Learned estimates of DFT results for materials that may not exist (not calculations)

A (010) slab of La1 Nb1 Pt2 Sn2 (Pmn21) (from the bulk band edges) was studied in ML-DFT (r2SCAN), where its ionization energy equals 3.63 eV.